Values estimated by a neural network for known or invented materials (not calculations).

compound & symmetry & method & remark & result \\
\hline
TcH$_2$ & No. 225 & ML-r²SCAN & - & electrical resistivity at 300 K 14.5 uOhm cm \\
3C-SiC(001) contacted by Re & - & ML-r²SCAN & - & specific interfacial energy 2.19 J m-2 \\
TiSi6(BH4)4F24 & I222 & ML-r²SCAN+rVV10 & - & enthalpy of formation -2.09 eV/atom \\
amorphous HfO$_2$/largely disordered Y$_3$Ru interface & - & ML-r²SCAN & a learned potential made the glass; this method failed a lab check & gate electrode EWF 3.34 eV \\